Approximate values: calculated results with some random noise added.

Evaluating the E_bind (neutral defects, energy cost of separating the pair) for the (Zn_Ga–Sn_Ga) defect complex in monoclinic ZnGaInO4 (P2/m, #10, chemically ordered alloy) with approximate DFT-HSE06 gives about 3.41 eV.
The value we adopt for the approximate DFT-HSE06 E_bind (neutral defects, energy cost of separating the pair) of the (La_Hf–C_O) defect complex in monoclinic ZrHfO4 (Pc, #7, chemically ordered alloy) is 3.7 eV.
Result for N on O's site next to Na on Cu's site in Cu2O (Pn-3m), approximate DFT-HSE06 level, E_bind (neutral defects, energy cost of separating the pair): about 0.2 eV.
For the E_bind (neutral defects, energy cost of separating the pair) of the (H_i–Zn_Al) defect complex in α-Al2O3 (R-3c, #167), approximate DFT-HSE06 yields 5.96 eV.
For C on O's site next to Ca on Hf's site in monoclinic HfO2 (P21/c) (remark: the host may rearrange around Ca_Hf(0)), the E_bind (neutral defects, energy cost of separating the pair) expected from approximate DFT-HSE06 is 4.8 eV.
In this work, the E_bind (neutral defects, energy cost of separating the pair) for the (P_N–Be_Ga) defect complex in GaN (remark: Be_Ga–P_N can rearrange into a lower defect) at the approximate DFT-HSE06 level is about 1.13 eV.
Result for the (F_i–C_O) defect complex in monoclinic ZrO2 (P21/c, #14) (remark: C_O–F_i(0) can rearrange into a lower defect; the host may rearrange around C_O–F_i(0); C_O–F_i can rearrange into a lower defect; the host may rearrange around F_i(0); F_i can rearrange into a lower defect), approximate DFT-HSE06 level, E_bind (neutral defects, energy cost of separating the pair): 3.37 eV.
Approximate DFT-HSE06 puts the E_bind (neutral defects, energy cost of separating the pair) for the (Zn_Ga–C_O) defect complex in β-Ga2O3 (C2/m, #12) at 1.52 eV.
If you need the E_bind (neutral defects, energy cost of separating the pair) for Be on Ga's site next to Si on As's site in zinc-blende GaAs (F-43m), approximate DFT-HSE06 gives 0.27 eV.
The E_bind (neutral defects, energy cost of separating the pair) that approximate DFT-HSE06 assigns to the (N_O–F_O) defect complex in rhombohedral AlLaO3 is about 3.54 eV.
For the (Y_Hf–In_Hf) defect complex in baddeleyite-type HfO2 (remark: the host may rearrange around In_Hf–Y_Hf(0)), the approximate DFT-HSE06 E_bind (neutral defects, energy cost of separating the pair) is about 1.2 eV.
Based on approximate DFT-HSE06, the E_bind (neutral defects, energy cost of separating the pair) for the (v_S–Re_Mo) defect complex in 2H-MoS2 (P63/mmc, #194) (remark: the donor level of Re_Mo is probably too deep) is estimated at about 0.85 eV.
The E_bind (neutral defects, energy cost of separating the pair) obtained with approximate DFT-HSE06 for the (Si_In–Cd_In) defect complex in InP is about 2.0 eV.
Based on approximate DFT-HSE06, the E_bind (neutral defects, energy cost of separating the pair) for Sb on Si's site next to interstitial H in zinc-blende SiGe (F-43m, an ordered alloy) (remark: Sb_Si–H_i(0) can rearrange into a lower defect; Sb_Si–H_i can rearrange into a lower defect) is estimated at about 0.9 eV.
Within approximate DFT-HSE06, the E_bind (neutral defects, energy cost of separating the pair) for the (v_Hf–P_Si) defect complex in hafnon (HfSiO4) (remark: P_Si–v_Hf can rearrange into a lower defect) comes to 5.7 eV.
For the (Cl_O–Cl_O) defect complex in cuprite Cu2O, the E_bind (neutral defects, energy cost of separating the pair) at the approximate DFT-HSE06 level of theory is about 1.4 eV.
